ML-r²SCAN predicts that ZrSc3Ru2 (space group P21/m) has an absorption of a small sphere in water (700 to 1350 nm) of 4.82 μm²/μm³.
ML-r²SCAN gives Sr2Cu4AlSi (space group P-3m1) an absorption of a small sphere in water (700 to 1350 nm) of 5.46 μm²/μm³.
ML-r²SCAN gives tetragonal intermetallic TiNbPdAl (space group P4mm) an absorption of a small sphere in water (700 to 1350 nm) of 4.16 μm²/μm³.
ML-r²SCAN gives BaSn2PtZn (space group I4mm) an absorption of a small sphere in water (700 to 1350 nm) of 5.87 μm²/μm³.
ML-r²SCAN gives tetragonal intermetallic In5Nb2 (space group I4/mmm) an absorption of a small sphere in water (700 to 1350 nm) of 3.99 μm²/μm³.
ML-r²SCAN gives tetragonal Ge2CuO4 (space group I4/mmm) an absorption of a small sphere in water (700 to 1350 nm) of 20.0 μm²/μm³.
ML-r²SCAN gives Ti16Cu3Ru2Rh3 (space group P4/mmm) an absorption of a small sphere in water (700 to 1350 nm) of 3.83 μm²/μm³.
ML-r²SCAN gives tetragonal TlCuAsO (space group P4/nmm) an absorption of a small sphere in water (700 to 1350 nm) of 12.1 μm²/μm³.
ML-r²SCAN gives Mg2MnTaC4 (space group P2/m) an absorption of a small sphere in water (700 to 1350 nm) of 5.23 μm²/μm³.
ML-r²SCAN gives orthorhombic CaNi6Ag4As2P2 (space group Cmmm) an absorption of a small sphere in water (700 to 1350 nm) of 6.66 μm²/μm³.
ML-r²SCAN gives tetragonal intermetallic PtAgAu2 (space group P4/mmm) an absorption of a small sphere in water (700 to 1350 nm) of 4.95 μm²/μm³.
ML-r²SCAN gives hexagonal intermetallic ZrPtCd (space group P6_3/mmc) an absorption of a small sphere in water (700 to 1350 nm) of 5.35 μm²/μm³.
ML-r²SCAN gives ZnPdAu (space group I4mm) an absorption of a small sphere in water (700 to 1350 nm) of 3.48 μm²/μm³.
ML-r²SCAN predicts that LiTaRu2 (space group Fm-3m) has an absorption of a small sphere in water (700 to 1350 nm) of 6.10 μm²/μm³.
ML-r²SCAN predicts that MoMnIr6 (space group I-43m) has an absorption of a small sphere in water (700 to 1350 nm) of 2.69 μm²/μm³.
ML-r²SCAN predicts that tetragonal intermetallic TiIr3Ga2 (space group P4/mmm) has an absorption of a small sphere in water (700 to 1350 nm) of 6.12 μm²/μm³.
ML-r²SCAN gives orthorhombic intermetallic La5Pd (space group Cmmm) an absorption of a small sphere in water (700 to 1350 nm) of 3.58 μm²/μm³.
ML-r²SCAN predicts that hexagonal intermetallic Ga4ReMoIr16 (space group P6_3mc) has an absorption of a small sphere in water (700 to 1350 nm) of 2.98 μm²/μm³.
ML-r²SCAN predicts that Y2Rh4GaIn3 (space group P-4m2) has an absorption of a small sphere in water (700 to 1350 nm) of 5.62 μm²/μm³.
ML-r²SCAN predicts that Rh2PtSn4 (space group R-3m) has an absorption of a small sphere in water (700 to 1350 nm) of 6.26 μm²/μm³.
ML-r²SCAN predicts that GdV6Sn6 (space group Pm-3m) has an absorption of a small sphere in water (700 to 1350 nm) of 5.14 μm²/μm³.
ML-r²SCAN predicts that LiHfZrS4 (space group Imma) has an absorption of a small sphere in water (700 to 1350 nm) of 15.0 μm²/μm³.
ML-r²SCAN gives hexagonal intermetallic Ag6PtBi (space group P-6m2) an absorption of a small sphere in water (700 to 1350 nm) of 3.54 μm²/μm³.
ML-r²SCAN predicts that BaTiMg2Sn (space group I-4m2) has an absorption of a small sphere in water (700 to 1350 nm) of 5.96 μm²/μm³.